ML estimates for real and hypothetical materials (not first-principles results)

W<sub>2</sub>C (010) (Pbcn) on a Cu<sub>3</sub>VS<sub>4</sub> (110) (P-43m) substrate | ML-r2SCAN+rVV10 with HSE06 band edges (remark: this method failed a lab check) | n-type Schottky barrier: 0.72 eV
PbSnO<sub>3</sub>/Ca<sub>0.5</sub>Pb<sub>0.5</sub>HfO<sub>3</sub>, pseudomorphic on BaSnO<sub>3</sub>(001) | an ML model of a dielectric-dependent hybrid + spin-orbit coupling (remark: this method failed a lab check) | VBO (first layer relative to the second layer): -0.43 eV
PdRuMoO<sub>6</sub> (Pnnn, orthorhombic) | ML-r²SCAN | ΔE<sub>f</sub>: -1.34 eV/atom
MgP<sub>2</sub>O<sub>6</sub> (C2/c, monoclinic), Br<sub>O</sub> defect, in the growth limit that most favours this defect | ML-r2SCAN with HSE06 band edges (remark: further charges may be stable) | defect formation enthalpy with the Fermi energy at midgap: 2.17 eV
Sr<sub>3</sub>LiTaAl<sub>3</sub>N<sub>7</sub>(1 0 0) surface (P2<sub>1</sub>/c, monoclinic) | ML-r2SCAN+rVV10 | ionization energy: 2.85 eV
Ru (0001) (P6<sub>3</sub>/mmc) on a ZnO<sub>2</sub>H<sub>2</sub> (010) (P2<sub>1</sub>2<sub>1</sub>2<sub>1</sub>) substrate | ML-r2SCAN+rVV10 with HSE06 band edges (remark: this method failed a lab check) | n-type Schottky barrier: 1.41 eV
amorphous Se<sub>67</sub>S<sub>33</sub> | ML-r2SCAN+D3 (remark: a learned potential made the glass) | formation energy per atom: 0.08 eV/atom
amorphous In<sub>21</sub>S<sub>79</sub> | ML-r2SCAN+rVV10 (remark: a learned potential made the glass) | elastic modulus: 22.1 GPa